* Mn3TiO8 in No. 6: ML-r2SCAN+U, with HSE06's ε∞ static dielectric constant 19.4
* Ba4Sn3O10 in No. 139, Mg_Sn: ML-r2SCAN with HSE06 band edges (remark: further charges may be stable) ε(0/-1) − E_v 0.77 eV
* P41212 SiO2(100) on Ia-3 Sc2O3(110): ML-r2SCAN+rVV10 with HSE06 band edges valence band offset ΔE_v (positive if lower in Sc2O3) -0.68 eV
* CuSiO3 in No. 9: ML-r2SCAN+U estimated electronic band gap 2.15 eV
* amorphous Hf53Sr30Ti17 oxide: ML-r2SCAN+rVV10 (remark: a learned potential made the glass) formation energy -3.58 eV atom⁻¹
* PdSeO3 in No. 12, Ca_O: ML-r2SCAN+rVV10 with HSE06 band edges (remark: further charges may be stable) ε(0/-1) − E_v 1.56 eV
* La2ScMn2FeB2O13 in No. 148: ML-r2SCAN+U and HSE06 electronic dielectric constant 4.86
* amorphous Si–La–B–O–N (30.5 at.% Si, 4.7 at.% La, 4.4 at.% B, 32 at.% O and 28.4 at.% N): ML-r2SCAN+rVV10 (remark: a learned potential made the glass) Young's modulus 122 GPa
* CsClO4 in P4/nmm: ML-HSE06 electronic dielectric constant 2.22
* ScAl3Te4 in No. 26, neutral Vac_Te, tellurium-rich environment: ML-r2SCAN+rVV10 formation energy 2.97 eV
* Sr0.5Ca0.5TiO3/CaSnO3 heterojunction on BiScO3(001): an ML model of a dielectric-dependent hybrid+SOC (remark: this method failed a lab check) conduction band offset ΔE_c (positive if lower in Sr0.5Ca0.5TiO3) 0.19 eV
* amorphous Si–B–Al–O–N (27.2 at.% Si, 7.5 at.% B, 4.7 at.% Al, 36.4 at.% O and 24.2 at.% N): ML-r2SCAN with HSE06's shift (remark: a learned potential made the glass; this method failed a lab check) estimated Tauc band gap 5.34 eV
* ZrNi2Bi2Au2O10 in R3: ML-r2SCAN+U formation energy -1.36 eV atom⁻¹
* monolayer GaS on Pt(100): ML-r2SCAN+rVV10 with HSE06 band edges (remark: this method failed a lab check) n-type Schottky barrier height 1.11 eV
* amorphous As53Ge14Se33: ML-r2SCAN+rVV10 (remark: a learned potential made the glass) Young's modulus 22.3 GPa
* hexagonal Co (0001)/cubic BP (111)B Schottky contact: ML-r2SCAN+rVV10 with HSE06 band edges (remark: this method failed a lab check) n-type Schottky barrier height 1.13 eV